Neural-network predictions for real and hypothetical materials (not simulated directly):

Task: estimate the ML-r2SCAN+rVV10 result for C16H12O3 (space group P2_1, #4).
Answer: effective mass of holes 9 mₑ

Q: What does ML-r2SCAN give for CdTlClO6 (space group P312, #149)?
A: The effective mass of holes is 3 mₑ.

Q: What does ML-r2SCAN give for Cu3ZnRe6AsTe3S7 (space group R3c)?
A: The effective mass of holes is 1.9 mₑ.

Task: estimate the ML-r2SCAN+rVV10 result for C13H15ClO7 (space group P1, #1).
Answer: effective mass of holes 11 mₑ

Task: estimate the ML-r2SCAN+rVV10 result for C13H10HgFNO5 (space group P-1, #2).
Answer: effective mass of holes 9 mₑ

Q: What does ML-r2SCAN+U give for NiMn5O4(BO3)2 (space group Pmc21)?
A: The effective mass of holes is 5 mₑ.

Q: What does ML-r2SCAN+U give for NbMnCdPbO6 (space group I-4m2, #119)?
A: The effective mass of holes is 1.4 mₑ.

Q: What does ML-r2SCAN+U+rVV10 give for CuMgNiF6 (copper magnesium nickel fluoride) (space group P4_2nm, #102)?
A: The effective mass of holes is 11 mₑ.

Task: estimate the ML-r2SCAN+rVV10, without spin-orbit coupling, averaged at 300 K, over all directions result for InSi3B2AsO13 (space group P-1, #2).
Answer: mean hole effective mass mh* 10 mₑ

Task: estimate the ML-r2SCAN+U result for Ba3HoLuCd3Fe4O15 (space group Cc).
Answer: effective mass of holes 2.5 mₑ

Q: What does ML-r2SCAN+rVV10 give for C4H8N2O2S (space group P-1, #2)?
A: The effective mass of holes is 7 mₑ.

Task: estimate the ML-r2SCAN+rVV10 result for RbGdCdTe3 (rubidium gadolinium cadmium telluride) (space group Cmcm, #63).
Answer: effective mass of holes 0.6 mₑ

Task: estimate the ML-r2SCAN result for Er4Al3GaO12 (erbium aluminum gallium oxide) (space group Pna2_1, #33).
Answer: effective mass of holes 6 mₑ

Q: What does ML-r2SCAN+rVV10 give for NaBiPbCl6 (sodium bismuth lead chloride) (space group Cm, #8)?
A: The effective mass of holes is 1.8 mₑ.

Task: estimate the ML-r2SCAN+rVV10 result for SnNaSbI2Br4 (space group P4_2nm, #102).
Answer: effective mass of holes 0.30 mₑ

Task: estimate the ML-r2SCAN+rVV10 result for Rb3Ra3AlP4 (rubidium radium aluminum phosphide) (space group P6_3mc, #186).
Answer: effective mass of holes 1.1 mₑ